Estimates, from a fitted model

Columns: ML-estimated band gap [eV]; ML-estimated volume per atom [Å³]
zinc nickel molybdenum oxide (Zn0.3Ni0.7MoO4) | 2.38 12.4
MgAg2Ge3O8 | 3.05 12.6
indium cadmium silver selenide (InCd2AgSe4) | 1.14 28
PbLiCl0.09F2.91 | 5.19 13.0
Bi0.46Sb1.54Se2.93O0.07 | 0.93 27
F-43m Hg0.9Mg0.1S | 1.08 25
cerium cobalt phosphide (CeCo4P12) | 0.18 14.2
Ti3Se2S4 | 0.43 20